amorphous Hf83La13Al4 oxynitride with 60% N / ML-r²SCAN (remark: a learned potential made the glass) / ε<sub>s</sub>: 25.1
amorphous Ti52Hf41Ga7 oxide / ML-r²SCAN (remark: a learned potential made the glass) / ε<sub>s</sub>: 23.1
a-(Pb<sub>0.57</sub>Ca<sub>0.43</sub>)O / ML-r²SCAN (remark: a learned potential made the glass) / ε<sub>s</sub>: 16.4
amorphous Ge48Hf40Se12 / ML-r²SCAN (remark: a learned potential made the glass) / ε<sub>s</sub>: 19.2
a-(Hf<sub>0.46</sub>Si<sub>0.3</sub>Zr<sub>0.24</sub>)O<sub>2</sub> / ML-r²SCAN (remark: a learned potential made the glass) / ε<sub>s</sub>: 13.9
amorphous La64B36 oxide / ML-r²SCAN (remark: a learned potential made the glass) / ε<sub>s</sub>: 18.8
amorphous Hf87Al9Zr4 oxide / ML-r²SCAN (remark: a learned potential made the glass) / ε<sub>s</sub>: 18.6
amorphous Ga13Te67Se20 / ML-r²SCAN (remark: a learned potential made the glass) / ε<sub>s</sub>: 29.1
amorphous calcium-silicon-carbon-hydrogen (34 at.% Ca, 14 at.% Si, 7 at.% C and 45 at.% H, density 2.465 g/cm³) / ML-r²SCAN (remark: a learned potential made the glass) / ε<sub>s</sub>: 14.1
amorphous germanium-silicon-selenium (40 at.% Ge, 11 at.% Si and 49 at.% Se) / ML-r²SCAN (remark: a learned potential made the glass) / ε<sub>s</sub>: 16.2
a-La<sub>23.5</sub>Hf<sub>11.6</sub>Si<sub>3.5</sub>O<sub>53.4</sub>N<sub>8</sub> / ML-r²SCAN (remark: a learned potential made the glass) / ε<sub>s</sub>: 22.9
amorphous Si63N37 at 2.443 g/cm³ / ML-r²SCAN (remark: a learned potential made the glass) / ε<sub>s</sub>: 12.0
amorphous silicon-antimony-tellurium (38 at.% Si, 11 at.% Sb and 51 at.% Te) / ML-r²SCAN (remark: a learned potential made the glass) / ε<sub>s</sub>: 14.1
a-Si<sub>24.2</sub>K<sub>7.7</sub>Mg<sub>3.8</sub>Ge<sub>2.7</sub>O<sub>61.5</sub> / ML-r²SCAN (remark: a learned potential made the glass) / ε<sub>s</sub>: 5.51
amorphous germanium-arsenic-tellurium (35 at.% Ge, 6 at.% As and 59 at.% Te) / ML-r²SCAN (remark: a learned potential made the glass) / ε<sub>s</sub>: 27.0
amorphous Sn45Al31In12C12 oxide / ML-r²SCAN (remark: a learned potential made the glass) / ε<sub>s</sub>: 12.2
amorphous Mg55Si41P4 oxide / ML-r²SCAN (remark: a learned potential made the glass) / ε<sub>s</sub>: 7.30
a-Ti<sub>16.2</sub>Si<sub>9.6</sub>W<sub>4</sub>Mg<sub>3.3</sub>O<sub>66.9</sub> / ML-r²SCAN (remark: a learned potential made the glass) / ε<sub>s</sub>: 12.9
a-(Y<sub>0.85</sub>Al<sub>0.15</sub>)<sub>2</sub>O<sub>3</sub> / ML-r²SCAN (remark: a learned potential made the glass) / ε<sub>s</sub>: 17.2
amorphous Te10Se90 / ML-r²SCAN (remark: a learned potential made the glass) / ε<sub>s</sub>: 10.5
amorphous Nb50Si44La6 oxide / ML-r²SCAN (remark: a learned potential made the glass) / ε<sub>s</sub>: 11.2
amorphous aluminum-arsenic-tellurium-selenium (35 at.% Al, 28 at.% As, 17 at.% Te and 20 at.% Se) / ML-r²SCAN (remark: a learned potential made the glass) / ε<sub>s</sub>: 12.3
amorphous B71Zn12Bi9Nb8 oxide / ML-r²SCAN (remark: a learned potential made the glass) / ε<sub>s</sub>: 7.47
a-Bi<sub>30.6</sub>Al<sub>6.1</sub>Zn<sub>4.1</sub>O<sub>59.2</sub> / ML-r²SCAN (remark: a learned potential made the glass) / ε<sub>s</sub>: 22.4
a-Sc<sub>15.4</sub>Hf<sub>15.1</sub>Zr<sub>5.4</sub>O<sub>64.1</sub> / ML-r²SCAN (remark: a learned potential made the glass) / ε<sub>s</sub>: 20.8
amorphous P64Y23Sr7Ta6 oxide / ML-r²SCAN (remark: a learned potential made the glass) / ε<sub>s</sub>: 7.7
a-Sn<sub>20.1</sub>Al<sub>15.8</sub>O<sub>64</sub> / ML-r²SCAN (remark: a learned potential made the glass) / ε<sub>s</sub>: 12.4
amorphous Nb77Pb13Si10 oxynitride with 28% N / ML-r²SCAN (remark: a learned potential made the glass) / ε<sub>s</sub>: 26.0
amorphous Zn52Ge37Al11 oxide / ML-r²SCAN (remark: a learned potential made the glass) / ε<sub>s</sub>: 10.5
amorphous Ta-doped TeO<sub>2</sub> (17 cation % Ta) / ML-r²SCAN (remark: a learned potential made the glass) / ε<sub>s</sub>: 24.1
amorphous Sc95B5 oxide / ML-r²SCAN (remark: a learned potential made the glass) / ε<sub>s</sub>: 19.5
amorphous Al54Zr40Te6 oxide / ML-r²SCAN (remark: a learned potential made the glass) / ε<sub>s</sub>: 15.0